Estimates, from a fitted model

For each compound: ML-estimated direct gap [electron volts]; ML-estimated Young's modulus [GPa]; ML-estimated temperature of fusion [K]; ML-estimated static permittivity; ML-estimated mean atomic volume [Å³]
LiAlI4 | 4.4 15.1 590 5.3 37.8
SeO | 3.5 27.5 500 8 18.76
CsPrTe2 | 2.4 39.4 1500 11 41.2
Eu4P2O | 0.9 83 1700 22 25.4
Eu3Ag2Zr2O8 | 2.2 127 1900 22 14.82
ZnRb2SbTl4 | 0.44 21.6 640 19 33.8
Sr3Ag2Sn2Se8 (I-43d) | 1.8 48.6 1200 16 26.9
Co(GeAs)3 | 0.58 129 910 29 18.65